Machine-learning estimates, not calculations

ML-estimated r²SCAN+rVV10 run on Pm-3m HfIr3(110) on P4/mbm Ta3B2(110) finished: work of separation = 5.83 J/m²
ML-estimated r²SCAN+rVV10 run on film of orthorhombic CoGe2(201) on rhombohedral ZnSnF6(01-12) (remark: this method failed a lab check: work of separation) finished: work of separation = 0.44 J/m²
ML-estimated r²SCAN+rVV10 run on film of tetragonal IrO2(110) on monoclinic Ta2Se3(10-1) finished: work of separation = 1 J/m²
ML-estimated r²SCAN+rVV10 run on Fe(110)/Si-terminated Ti3SiC2(0001) interface (remark: this method has passed no lab check, and failed one on pairs that react) finished: work of separation = 4.47 J/m²
ML-estimated r²SCAN+rVV10 run on Pt(111) on WSi2(101) (molybdenum disilicide structure) (remark: this method has passed no lab check, and failed one on pairs that react) finished: work of separation = 4.47 J/m²
ML-estimated r²SCAN+rVV10 run on Pb(001)/β-gallia-structured Al2O3(100) interface (remark: this method failed a lab check: a work of adhesion's change between two substrates) finished: work of separation = 0.36 J/m²
ML-estimated r²SCAN+rVV10 run on film of hexagonal PtSn(10-10) on cubic TlBr(110) (remark: this method failed a lab check: work of separation) finished: work of separation = 0.79 J/m²
ML-estimated r²SCAN+rVV10 run on film of orthorhombic HfTe5(010) on cubic ScSe(100) finished: work of separation = 0.57 J/m²
ML-estimated r²SCAN+rVV10 run on film of cubic Na(100) on orthorhombic BaZnF4(010) (remark: this method failed a lab check: work of separation) finished: work of separation = 0.52 J/m²
ML-estimated r²SCAN+rVV10 run on P6/mmm YCo5(0001) on P4/nmm ZrSiS(001) finished: work of separation = 2.11 J/m²
ML-estimated r²SCAN+rVV10 run on Pm-3m NiAl(110) on P-6m2 NbN(10-10) finished: work of separation = 2.16 J/m²
ML-estimated r²SCAN+rVV10 run on film of orthorhombic FeP2(101) on cubic AlP(100) finished: work of separation = 2.03 J/m²
ML-estimated r²SCAN+rVV10 run on film of orthorhombic RuAl2(111) on tetragonal SnO2(110) finished: work of separation = 2.22 J/m²
ML-estimated r²SCAN+rVV10 run on Pm-3m TaIr3(110) on P-6m2 ZrTe(10-10) finished: work of separation = 2.6 J/m²
ML-estimated r²SCAN+rVV10 run on film of orthorhombic SrSn(010) on tetragonal Zr2Ni(101) finished: work of separation = 1.34 J/m²
ML-estimated r²SCAN+rVV10 run on film of tetragonal NbAs(001) on cubic PbSe(100) (remark: this method failed a lab check: work of separation) finished: work of separation = 2.55 J/m²